Machine-learning estimates, not calculations

Q: What does ML-estimated r2SCAN+rVV10 give for Cr₃C₂ (001) on a CsBr (110) substrate (remark: this method failed a lab check: work of separation)?
A: The interfacial work of separation is 0.56 J m-2.

Q: What does ML-estimated r2SCAN+rVV10 give for Fm-3m ZrC(100) on Pm-3m Ca3SnO(100) (remark: this method failed a lab check: work of separation)?
A: The interfacial work of separation is 1.24 J m-2.

Task: estimate the ML-estimated r2SCAN+rVV10 result for Fm-3m Rb2SnCl6(111) on Fm-3m ThO2(111).
Answer: interfacial work of separation 0.45 J m-2

Q: What does ML-estimated r2SCAN+rVV10 give for Ti₉Se₂ (100) on a c-BN (110) substrate (remark: this method failed a lab check: work of separation)?
A: The interfacial work of separation is 2.65 J m-2.

Task: estimate the ML-estimated r2SCAN+rVV10 result for Ir (111) on a Pd₂Si (0001) substrate.
Answer: interfacial work of separation 4.01 J m-2

Q: What does ML-estimated r2SCAN+rVV10 give for ScSb (100) on a FeRh (110) substrate?
A: The interfacial work of separation is 2.29 J m-2.

Task: estimate the ML-estimated r2SCAN+rVV10 result for AlGaAs₂ (100) [zincblende (110)] on a cubic La₂O₃ (110) substrate.
Answer: interfacial work of separation 1.86 J m-2

Q: What does ML-estimated r2SCAN+rVV10 give for NbP (001) on a Ca₄Bi₂O (001) substrate (remark: this method failed a lab check: work of separation)?
A: The interfacial work of separation is 1.75 J m-2.

Q: What does ML-estimated r2SCAN+rVV10 give for MoSi₂ (101) on a Bi₂Te₃ (0001) substrate (remark: this method failed a lab check: work of separation)?
A: The interfacial work of separation is 0.59 J m-2.

Q: What does ML-estimated r2SCAN+rVV10 give for Nb (111) on an AgScSe₂ (101̄2) substrate (remark: this method failed a lab check: work of separation)?
A: The interfacial work of separation is 2.28 J m-2.

Task: estimate the ML-estimated r2SCAN+rVV10 result for Ti₃AlC (100) on a GaGeTe (0001) substrate (remark: this method failed a lab check: work of separation).
Answer: interfacial work of separation 0.99 J m-2

Task: estimate the ML-estimated r2SCAN+rVV10 result for Sr (001) in contact with LaOBr (001) (remark: this method failed a lab check: a work of adhesion's change between two substrates).
Answer: interfacial work of separation 0.37 J m-2

Task: estimate the ML-estimated r2SCAN+rVV10 result for Ta₅B₆ (010) on a Bi (0001) substrate.
Answer: interfacial work of separation 1.14 J m-2

Q: What does ML-estimated r2SCAN+rVV10 give for NbAs (001) on a Ba₂HfS₄ (001) substrate (remark: this method failed a lab check: work of separation)?
A: The interfacial work of separation is 1.6 J m-2.

Task: estimate the ML-estimated r2SCAN+rVV10 result for P6222 TaGe2(10-10) on P6422 TaSi2(10-10).
Answer: interfacial work of separation 4 J m-2

Task: estimate the ML-estimated r2SCAN+rVV10 result for Im-3m Cs(100) on P4/mmm NbRu(110).
Answer: interfacial work of separation 0.82 J m-2